Estimates for ideal, clean interfaces

According to ML-estimated r²SCAN+rVV10, P4/nmm Ta2Se(001) on R-3m PtTe(0001) has a work of separation of 0.47 J/m².
At the ML-estimated r²SCAN+rVV10 level, a Pm-3m TiRu (110)/R-3m RbLaO<sub>2</sub> (10-14) junction (remark: this method failed a lab check: work of separation) shows a work of separation of 1.06 J/m².
At the ML-estimated r²SCAN+rVV10 level, a Fm-3m Ir (110)/Cmce Ba<sub>5</sub>Sb<sub>4</sub> (201) junction (remark: this method failed a lab check: work of separation) shows a work of separation of 2.74 J/m².
At the ML-estimated r²SCAN+rVV10 level, a P2<sub>1</sub>/m TaSe<sub>3</sub> (001)/Pnma NdBO<sub>3</sub> (101) junction (remark: this method failed a lab check: work of separation) shows a work of separation of 0.51 J/m².
According to ML-estimated r²SCAN+rVV10, a Fm-3m KF (100)/Fm-3m Cs<sub>2</sub>PbCl<sub>6</sub> (100) junction has a work of separation of 0.17 J/m².
According to ML-estimated r²SCAN+rVV10, a Fd-3m LaNi<sub>2</sub> (110)/Pm-3n W (110) junction has a work of separation of 4.23 J/m².
According to ML-estimated r²SCAN+rVV10, Fe(110) on Si3N4(10−10) (α-silicon nitride structure) (remark: this method failed its lab check) has a work of separation of 2.72 J/m².
According to ML-estimated r²SCAN+rVV10, Cu<sub>3</sub>Au (111) on HfO<sub>2</sub> (001) (tetragonal zirconia type) (remark: this method failed a lab check: a work of adhesion's change between two substrates) has a work of separation of 0.82 J/m².
According to ML-estimated r²SCAN+rVV10, a P6<sub>3</sub>/mmc Nb<sub>2</sub>GaC (0001)/Pa-3 CuS<sub>2</sub> (110) junction has a work of separation of 4.81 J/m².
At the ML-estimated r²SCAN+rVV10 level, Pm-3m BaNbO3(110) on Pm-3m ScPt3(100) shows a work of separation of 2 J/m².
At the ML-estimated r²SCAN+rVV10 level, R-3m Bi(0001) on Fd-3m HfMo2(100) shows a work of separation of 2.3 J/m².
At the ML-estimated r²SCAN+rVV10 level, a Pm-3m Fe<sub>4</sub>N (100)/Fd-3m HfMo<sub>2</sub> (100) junction shows a work of separation of 4.94 J/m².